Formula	Space group	Functional	Mean electron mass [electron masses]
Y2GaAsN4	Pmn21	ML-HSE06 with spin-orbit coupling where it matters, over all directions	0.58
CsPrTa2O7	P4/mmm	ML-r2SCAN+U	0.52
Dy5N2Br9	#14	ML-r2SCAN+rVV10	5.2
Te20H28S2O10	P-1	ML-r2SCAN+rVV10	0.66
silver(I) phosphate	#121	ML-r2SCAN, without spin-orbit coupling, over all directions	0.39
Mg2VWO6	P21/c	ML-r2SCAN+U	2.19
Cd12Zn4SeS15	R3m	ML-r2SCAN+rVV10	0.178
Pb2(CO3)Br2	P4/mbm	ML-DFT-r2SCAN	0.58